formula; space group; method; ion-clamped dielectric constant
C₆H₄SBr₂; P2₁/c, monoclinic; ML-DFT-HSE06; 3.36
strontium gold tin selenide (SrAu₂SnSe₄); I222, orthorhombic; ML-DFT-HSE06; 6.95
K2Zr3OF12; R-3m; ML-DFT-HSE06; 2.40
MgGa2SeO6; C2/c; ML-DFT-HSE06; 3.54